Ba2ThAg2SnTe4S2 (Cmcm) by ML-r2SCAN+rVV10 (remark: without LO-TO splitting) → top optical phonon 282 cm⁻¹
double perovskite Sr₂CoNbO₆ (Fm3̄m, #225) by ML-r2SCAN+U (remark: without LO-TO splitting) → top optical phonon 868 cm⁻¹
Ti₂PtSi₂ (C2/m, #12) by ML-r²SCAN (remark: without LO-TO splitting) → top optical phonon 447 cm⁻¹
Sn₂InAs (I4̄2d, #122) by ML-r²SCAN (remark: without LO-TO splitting) → top optical phonon 204 cm⁻¹
NaLi3S2 (P-3m1) by ML-r²SCAN (remark: without LO-TO splitting) → top optical phonon 446 cm⁻¹
Sr₆TbGa(BO₃)₆ (R3̄, #148) by ML-r²SCAN (remark: without LO-TO splitting) → top optical phonon 1338 cm⁻¹
Mg₂Si₃Nb₂O₁₂ (P1̄, #2) by ML-HSE06 (remark: without LO-TO splitting) → top optical phonon 1095 cm⁻¹
SrNbSn₂O₅ (I4₁md, #109) by ML-PBEsol+U (remark: without LO-TO splitting) → top optical phonon 730 cm⁻¹
CaFe2O4-type SrSm₂O₄ by ML-r2SCAN+U (remark: without LO-TO splitting) → top optical phonon 608 cm⁻¹
Cs₉Al₂Hg₆Cl₉ (P1, #1) by ML-r²SCAN (remark: without LO-TO splitting) → top optical phonon 383 cm⁻¹
Na₃CaEuHoF₁₂ (P2₁/c, #14) by ML-r²SCAN (remark: without LO-TO splitting) → top optical phonon 485 cm⁻¹
CdMgPtO₄ (Pna2₁, #33) by ML-r2SCAN+U (remark: without LO-TO splitting) → top optical phonon 673 cm⁻¹
MnPtO₄ (P2₁/c, #14) by ML-r2SCAN+U (remark: without LO-TO splitting) → top optical phonon 750 cm⁻¹
CuSc₂O₄ (P2₁/m, #11) by ML-r²SCAN (remark: without LO-TO splitting) → top optical phonon 656 cm⁻¹
Zn₃Co₄NiO₁₀ (P1, #1) by ML-r2SCAN+U (remark: without LO-TO splitting) → top optical phonon 665 cm⁻¹
Mg4Zn12TeS15 (R3m) by ML-r2SCAN+rVV10 (remark: without LO-TO splitting) → top optical phonon 396 cm⁻¹
YCrNiSb (Cm) by ML-r²SCAN (remark: without LO-TO splitting) → top optical phonon 237 cm⁻¹
BaCa2SnO5 (P-4b2) by ML-r²SCAN (remark: without LO-TO splitting) → top optical phonon 685 cm⁻¹
Cr₃C₂ (Cmcm, #63) by ML-r²SCAN (remark: without LO-TO splitting) → top optical phonon 733 cm⁻¹
LiMg(OH₃)₂(BH₄)₃ (P6₃/m, #176) by ML-r²SCAN (remark: without LO-TO splitting) → top optical phonon 3350 cm⁻¹
Sr₂AuIn (P4/mmm, #123) by ML-r²SCAN (remark: without LO-TO splitting) → top optical phonon 130 cm⁻¹
C₇H₁₀CoN₂O₁₁ (P1̄, #2) by ML-r2SCAN+U (remark: without LO-TO splitting) → top optical phonon 3623 cm⁻¹
ZnMoF₆ (R3̄, #148) by ML-r2SCAN+U (remark: without LO-TO splitting) → top optical phonon 632 cm⁻¹
CuAgBi (F4̄3m, #216) by ML-r²SCAN (remark: without LO-TO splitting) → top optical phonon 146 cm⁻¹